* tetragonal Pd$_{5}$Au$_{2}$In in I4/mmm, (001) facet: ML-RPBE H adsorption energy (RPBE) -0.24 eV
* monoclinic NiBi$_{3}$Te in P2$_{1}$/m, (010) facet: ML-RPBE N adsorption energy (RPBE) 1.83 eV